Neural-network predictions for known or invented materials (not simulated directly)

ML-PBEsol run on dysprosium gallium germanide DyGaGe in Cmcm finished: ρ(300 K) = 21 micro-ohm cm
ML-r2SCAN run on Ra3InN in P4/mbm finished: modulus of elasticity in shear = 11 GPa
ML-r²SCAN+rVV10 run on yttrium palladium oxide Y2PdO4 in P4/mmm finished: modulus of elasticity in shear = 57 GPa
ML-r²SCAN+rVV10 run on amorphous S0.53As0.22Pb0.2La0.05 (remark: a learned potential made the glass) finished: Young's modulus (Y) = 23 GPa
ML-r2SCAN run on hafnium chromium arsenide HfCr5As3 in P21/m, (100) slab finished: E_vac − EF = 4.2 eV
ML-r²SCAN+rVV10 run on sodium silver manganese telluride NaAgMnTe2 in Pna21, temperature: 300 finished: r2SCAN-BTE orientationally averaged lattice thermal conductivity at 300 K in the isotopically pure limit = 0.4 W m⁻¹ K⁻¹
ML-r²SCAN+rVV10 with HSE06 band edges run on CuHgFeS3 in C2, Cu on Fe's site, in the growth that favours it most (remark: further charges may be stable) finished: midgap formation energy = 0.5 eV
ML-r²SCAN+rVV10 run on Ag5Bi4S9 in I4/mmm finished: ΔEf = -0.3 eV/atom
ML-r2SCAN run on Ti3Cu4 on AlGaN2(000-1) finished: specific interfacial energy = -0.4 J m-2
ML-r²SCAN with HSE06 band edges run on BaZnAsF in P4/nmm, V on Zn's site (remark: further charges may be stable) finished: (+/0) defect level above the top of the valence band = 0.6 eV
ML-r2SCAN run on chromium molybdenum telluride CrMoTe4 in Cm finished: ωp = 1.7 eV
ML-r²SCAN+rVV10 run on amorphous Te0.52As0.28Ge0.2 (remark: a learned potential made the glass) finished: formation energy = 0.1 eV/atom
ML-r2SCAN run on intermetallic LaCuZn2Al in Imm2 finished: ωp = 5.1 eV
ML-r2SCAN run on LiYZr2N4 in Cmcm finished: hole effective mass mp* = 0.9 m_0
ML-r2SCAN run on TiTaAlC in P-3m1, Al and Ta on each other's sites, charge: 0 finished: energy cost of swapping two nearby atoms = 2.6 eV
ML-HSE06 run on Ag2Ga2SSe3 in C2, As on Se's site (remark: further charges may be stable) finished: (0/-) defect level above the top of the valence band = 0.8 eV
ML-r²SCAN+rVV10 run on C5H5Cl2Ru in R32, temperature: 300 K finished: κL (isotopically pure) = 1.7 W m⁻¹ K⁻¹
ML-r2SCAN run on strontium ruthenium oxide Sr5Ru2O10 in P63/mmc, (10-10) slab, from the bulk band edges finished: VBM depth below vacuum = 3.5 eV
ML-r2SCAN run on amorphous Si58Y33Al9 oxide (remark: a learned potential made the glass) finished: formation energy = -3.2 eV/atom
ML-r2SCAN run on Cd3Ru on amorphous HfO2 with 7 O/nm² between them (remark: a learned potential made the glass) finished: unrelaxed interfacial separation energy per unit area = 2.8 J m-2
ML-r²SCAN+rVV10 run on Ag2SrSiTe4 in C2/c finished: r2SCAN-BTE orientationally averaged lattice thermal conductivity at 300 K in the isotopically pure limit = 0.3 W m⁻¹ K⁻¹
ML-r²SCAN with HSE06's shift run on amorphous Si92Al8 oxynitride with 25% N (remark: a learned potential made the glass; this method failed a lab check) finished: estimated optical band gap Eg from the Tauc plot = 5.7 eV
ML-r2SCAN run on TiVFeSiBIr5 in P4/mmm finished: ΔEf = -0.6 eV/atom
ML-r²SCAN+U run on barium tantalum molybdenum oxide Ba2TaMoO6 in P63 finished: estimated energy band gap = 2.2 eV
ML-r2SCAN run on BO(OH) in Amm2 (remark: without LO-TO splitting) finished: highest optical phonon frequency at Γ = 3580 cm⁻¹
ML-r²SCAN+rVV10 run on C14H18Br2P2O2 in C2 finished: conduction-band effective mass = 4 m_0
ML-r²SCAN+D4 run on hafnium molybdenum oxide HfMo2O8 in P-3m1 finished: estimated energy band gap = 3.8 eV
ML-r²SCAN+rVV10 run on amorphous N56Nb44 oxide (remark: a learned potential made the glass) finished: density ρ = 3.9 g/cm^3
ML-r2SCAN run on amorphous In0.38W0.35Sn0.27O2.16 (remark: a learned potential made the glass) finished: total dielectric constant (electronic + ionic) = 14
ML-r2SCAN run on amorphous Si0.81Li0.19O1.72 (remark: a learned potential made the glass) finished: total dielectric constant (electronic + ionic) = 4.7
ML-r²SCAN+U run on SrZn2(P2O7)2 in Cmm2 finished: ΔEf = -2.4 eV/atom
ML-r²SCAN+U run on CaMgCrO3F in P-3m1 finished: conduction-band effective mass = 4 m_0